Estimates, from a fitted model

ML-estimated thermal conductivity [W/(cm K)]:
SnSe$_{0.87}$O$_{0.13}$, 0.0093
Dy$_3$BO$_6$, 0.0306
InSnTe3, 0.0056
LiBr0.66I0.34 (P63mc), 0.0115
LiCr$_{1.46}$Pb$_{0.54}$S$_4$, 0.0113
Mg$_2$Ge$_{0.45}$Si$_{0.55}$, 0.0407
SrMgSi$_2$O$_6$ (C2/c, no. 15), 0.0442
MoEuCl$_6$, 0.0123
Rb3AlO3, 0.0110
molybdenum dinitride (R-3m, no. 166), 0.55
Zr$_2$Tb$_2$O$_7$, 0.0195
SnSb6Te10, 0.0078
RbYW$_2$O$_8$, 0.0281
Y6MnTe2, 0.0158
Fe$_4$Ba$_5$Te$_3$S$_8$, 0.0129
Ru0.96Ir0.04S2, 0.173
Be$_2$CaSb$_2$, 0.073
Zn$_2$GeSe$_4$, 0.0266
Pb$_2$RbF$_5$, 0.0071
Zn$_3$Yb$_2$Ca, 0.281
CdRh2Se4, 0.0361
Co0.4Mg0.6F2 (P42/mnm), 0.0467
Re$_2$MgBa$_4$O$_{12}$, 0.0186
Au$_2$In$_2$Mg$_5$, 0.501